Rough figures, taken from calculations and perturbed at random.

The VBO (first layer relative to the second layer) for Ge/Si₁₋ₓGeₓ (x = 0.75), (001) orientation, at the in-plane lattice constant of Ge, according to approximate HSE06 with spin–orbit coupling, is about 0.13 eV.
For GaAs0.9375P0.0625/GaAs0.625P0.375 on GaAs(110), the VBO (first layer relative to the second layer) at the approximate HSE06 with spin–orbit coupling level of theory is 0.08 eV.
Property: VBO (first layer relative to the second layer); system: ZnₓMg₁₋ₓS (x = 0.75)/ZnS, (001) orientation, at the in-plane lattice constant of ZnS; approximate HSE06 with spin–orbit coupling value: about -0.32 eV.
Note on Zn₀.₃₁₂₅Mg₀.₆₈₇₅Se₀.₈₇₅Te₀.₁₂₅/CdₓMg₁₋ₓS (x = 0.9375), (110) orientation, at the in-plane lattice constant of InP: VBO (first layer relative to the second layer) with approximate HSE06 with spin–orbit coupling is 0.4 eV.
For GaAs₁₋ₓPₓ (x = 0.0625)/In₀.₄₃₇₅Al₀.₄₃₇₅Ga₀.₁₂₅P, (001) orientation, at the in-plane lattice constant of GaAs, approximate HSE06 with spin–orbit coupling gives the VBO (first layer relative to the second layer) as 0.57 eV.
Result for Si₁₋ₓGeₓ (x = 0.3125)/Si₁₋ₓGeₓ (x = 0.15625), (001) orientation, at the in-plane lattice constant of Si₀.₅Ge₀.₅, approximate HSE06 with spin–orbit coupling level, VBO (first layer relative to the second layer): about 0.24 eV.
The VBO (first layer relative to the second layer) that approximate dielectric-dependent hybrid with spin–orbit coupling assigns to KTaₓSb₁₋ₓO₃ (x = 0.75)/NaNbO₃, (001) orientation, at the in-plane lattice constant of KTa₀.₇₅Sb₀.₂₅O₃ is about -0.66 eV.
The approximate HSE06 with spin–orbit coupling VBO (first layer relative to the second layer) for AlₓGa₁₋ₓP (x = 0.6875)/GaP, (001) orientation, at the in-plane lattice constant of Al₀.₆₈₇₅Ga₀.₃₁₂₅P is -0.4 eV.
As for AgTaₓNb₁₋ₓO₃ (x = 0.5)/LaAlₓY₁₋ₓO₃ (x = 0.75), (001) orientation, at the in-plane lattice constant of LaAl₀.₇₅Y₀.₂₅O₃, the VBO (first layer relative to the second layer) with approximate dielectric-dependent hybrid with spin–orbit coupling comes out at 0.9 eV.
Approximate HSE06 with spin–orbit coupling puts the VBO (first layer relative to the second layer) for CdₓMg₁₋ₓTe (x = 0.625)/CdTe, (110) orientation, at the in-plane lattice constant of CdTe at about -0.20 eV.
Based on approximate HSE06 with spin–orbit coupling, the VBO (first layer relative to the second layer) for AlₓGa₁₋ₓAs (x = 0.9375)/Si₁₋ₓGeₓ (x = 0.875), (110) orientation, at the in-plane lattice constant of GaAs is estimated at -1.06 eV.
The value we adopt for the approximate HSE06 with spin–orbit coupling VBO (first layer relative to the second layer) of InₓGa₁₋ₓAs (x = 0.625)/InₓGa₁₋ₓP (x = 0.9375), (110) orientation, at the in-plane lattice constant of InP is 0.6 eV.
This section concerns In₀.₆₂₅Al₀.₃₇₅As₀.₄₃₇₅Sb₀.₅₆₂₅/InₓGa₁₋ₓAs (x = 0.8125), (001) orientation, at the in-plane lattice constant of GaSb, whose VBO (first layer relative to the second layer) in approximate HSE06 with spin–orbit coupling is 0.20 eV.
Entry for ZnₓMg₁₋ₓSe (x = 0.75)/ZnS₁₋ₓTeₓ (x = 0.4375), (001) orientation, at the in-plane lattice constant of GaAs: approximate HSE06 with spin–orbit coupling VBO (first layer relative to the second layer) = -0.54 eV.
For AlₓGa₁₋ₓAs (x = 0.375)/Si₁₋ₓGeₓ (x = 0.96875), (110) orientation, at the in-plane lattice constant of Ge, we find the approximate HSE06 with spin–orbit coupling VBO (first layer relative to the second layer) to be -0.75 eV.
The approximate HSE06 with spin–orbit coupling result for the VBO (first layer relative to the second layer) of GaAs0.8125P0.1875/GaAs on GaP0.875Sb0.125(001) is about -0.3 eV.
Approximate HSE06 with spin–orbit coupling VBO (first layer relative to the second layer) for InP0.5Sb0.5/InAs on InAs(001): 0.35 eV.
Approximate dielectric-dependent hybrid with spin–orbit coupling | KNbO₃/KₓNa₁₋ₓTaO₃ (x = 0.5), (001) orientation, at the in-plane lattice constant of SrTiO₃ | VBO (first layer relative to the second layer) | 0.2 eV
